Surrogate-model predictions

[ML-estimated HSE06 hybrid DFT] alpha-quartz silicon(IV) oxide, defect pair of a vanadium interstitial defect and a Cu interstitial defect (remark: shallow levels aren't counted): E(3+/2+) - E_VBM = 2.45 eV
[estimated HSE06 hybrid DFT] rutile SnO2 (P42/mnm), C on O's site next to N on O's site: binding energy Eb (energy released on pairing) for EF = Ev + Eg/2 = 2.97 eV
[ML-estimated HSE06 hybrid DFT] α-quartz GeO2 (P3121), S on O's site next to a vacancy of O: binding energy Eb (energy released on pairing) for (S_O-v_O)²⁺ formed from S_O⁰ + v_O²⁺ = 0.72 eV
[ML-HSE06 hybrid DFT] monoclinic ZrO2 (P21/c), Na on Zr's site next to interstitial N (remark: shallow levels aren't counted): E(3+/2+) - E_VBM = 0.22 eV
[surrogate HSE06 hybrid DFT] monoclinic gallium sesquioxide, Ti_Ga–Na_Ga pair: binding energy Eb (energy released on pairing) for neutral pair from neutral constituents = 3.21 eV
[ML-HSE06 hybrid DFT] zinc-blende indium monophosphide (F-43m), Ti_In–Cu_In pair: binding energy Eb (energy released on pairing) for neutral pair from neutral constituents = 1.19 eV
[ML-HSE06 hybrid DFT] molybdenite (moly disulfide) (P63/mmc), Ni_i–H_i pair (remark: shallow levels aren't counted): E_CBM - E(2+/1+) = 1.36 eV
[ML-r2SCAN meta-GGA] rock-salt tantalum(IV) carbide, vacancy-assisted diffusion of substitutional Zn on Ta sites: migration barrier = 4.35 eV
[ML-HSE06 hybrid DFT] wurtzite BeO (P63mc), As on O's site next to B on Be's site (remark: shallow levels aren't counted): E(1+/0) - E_VBM = 2.55 eV
[ML-predicted HSE06 hybrid DFT] β-trisilicon tetranitride (P63/m), Mg_Si–Ga_N pair: binding energy Eb (energy released on pairing) for (Ga_N-Mg_Si)²⁺ formed from Ga_N²⁺ + Mg_Si⁰ = 5.12 eV
[ML-estimated HSE06 hybrid DFT] m-hafnium(IV) oxide, O_i–Li_Hf pair (remark: shallow levels aren't counted): E_CBM - E(1-/3-) = 3.57 eV
[ML-estimated HSE06 hybrid DFT] hexagonal gallium mononitride, Y_Ga–O_N pair: binding energy Eb (energy released on pairing) for (O_N-Y_Ga)¹⁺ formed from O_N¹⁺ + Y_Ga⁰ = 0.45 eV